CdHfO3 (space group Pbam) by ML-r2SCAN → vibrational free energy F_vib at T = 100 K 53 meV per atom
Sr3Ac3(BO3)5 (space group C2/c, no. 15) by ML-r2SCAN → vibrational free energy F_vib at T = 100 K 84 meV per atom
Sr10Sc4O3 (space group I4/mmm, no. 139) by ML-r2SCAN+rVV10 → vibrational free energy F_vib at T = 100 K 19 meV per atom
Mg4BAsSe4 (space group Cm, no. 8) by ML-r2SCAN+rVV10 → vibrational free energy F_vib at T = 100 K 39 meV per atom
Ra3Fe2O6 (space group I4/mmm, no. 139) by ML-r2SCAN+U → vibrational free energy F_vib at T = 100 K 43 meV per atom
Si13N2 (space group R3m, no. 160) by ML-r2SCAN → vibrational free energy F_vib at T = 100 K 68 meV per atom
SrThN2 (space group R-3m, no. 166) by ML-r2SCAN → vibrational free energy F_vib at T = 100 K 39 meV per atom
RbHAtCl (space group Ima2) by ML-r2SCAN+rVV10 → vibrational free energy F_vib at T = 100 K 43 meV per atom
Na2Ni3(AsO4)2(OH)2 (space group C2/m, no. 12) by ML-r2SCAN+U → vibrational free energy F_vib at T = 100 K 93 meV per atom
PtAuSb (space group P63/mmc, no. 194) by ML-r2SCAN+rVV10 → vibrational free energy F_vib at T = 100 K 6 meV per atom
Sr3InN3 (space group P63/m, no. 176) by ML-r2SCAN → vibrational free energy F_vib at T = 100 K 41 meV per atom
CaMgS2 (space group P-421m, no. 113) by ML-r2SCAN+rVV10 → vibrational free energy F_vib at T = 100 K 38 meV per atom